These calculated values have been blurred a little, so none is exact.

According to approximate r2SCAN+rVV10, the work of separation for I4/mmm MoSi2(001) on P63/mmc Er(0001) equals 4.4 J/m².
In the case of La diffusing interstitially in Hf1 O2 (Pca21, #29, polar orthorhombic, triply positive) (remark: In r2SCAN a form with the displaced host atom further from the guest, or the host further rearranged, lies up to 0.3 eV below the lowest compact form; The r2SCAN search in 96 sites also met a path whose top is at only about 2.9 eV), the upper bound on the migration barrier (within the (0 1 0) plane) from approximate DFT (r2SCAN) is 3.5 eV.
The approximate r2SCAN+rVV10 with HSE06 band edges functional places the hole barrier for a Pd(110)/SiGe(110) stack (remark: this method failed a lab check: a barrier's change between two metals on one substrate) at 0.2 eV.
Next is Zr migration by the interstitial mechanism in GaAs (F-43m, zinc-blende, charge +2, unpaired electrons: 2) (remark: The search reached its limit of time before it had tried every likely hop, so a lower path is likelier than usual; If the spin changes on the way, to 0 unpaired electrons, the barrier in r2SCAN could be as low as 1.20 eV; If the spin changes on the way, to 0 unpaired electrons, the barrier in HSE06 could be as low as 1.32 eV), where approximate hybrid DFT (HSE06) puts the migration barrier (in all three dimensions) at 1.5 eV.
For a system consisting of K migration by the interstitial mechanism in HfO2 (P21/c, monoclinic, charge +1), the approximate hybrid DFT (HSE06) migration barrier (along [0 1 0]) is about 2.48 eV.
Modelling HfGa3 on GaN(000-1) (remark: this method failed its lab check) with approximate r2SCAN with HSE06 band edges, one finds that the hole barrier is about 2.2 eV.
Checked the approximate dielectric-dependent hybrid+SOC electron barrier from the first layer into the second for the Sr0.5Pb0.5Zr0.75Ti0.25O3/AgTaO3 heterojunction on NdScO3(001) (remark: this method failed a lab check: barrier for electrons) and got about -0.98 eV.
For the binding energy (positive if they attract) (Al_Ga(0) + H_i(+1) → Al_Ga–H_i(+1)) for H_{i}-Al_{Ga} in Ga1 In1 O4 Zn1 (P2/m, #10, long-range-ordered alloy), the approximate hybrid DFT (HSE06) value is 0.13 eV.
In this work, the valence offset (film less substrate) for TlInS2(0001) deposited on LiI(111) at the approximate r2SCAN+rVV10 with HSE06 band edges level is about 1.3 eV.
The binding energy (positive if they attract) (between neutral defects) for V_{O}-Sr_{Hf} in m-HfO2 (remark: the host may rearrange around Sr_Hf(0)), according to approximate hybrid DFT (HSE06), is 7.02 eV.
Method: approximate hybrid DFT (HSE06); property: metastable transition level above valence band (0/-1); structure: Li_{Be}-F_{O} in bromellite (BeO); value: 9.0 eV.
